Predictions of a model fitted to DFT for real and hypothetical materials (not calculations)

[ML-DFT (r2SCAN)] orthorhombic AgCuSb2Te2S2(021) surface (No. 36): ΔE_H* (r2SCAN) = 0.24 eV
[ML-r2SCAN+rVV10 with HSE06 band edges] Ni3Se2(10-11)/Rb2Te(111) interface, fit 2 (remark: this method failed a lab check): Schottky barrier height for electrons = 1.65 eV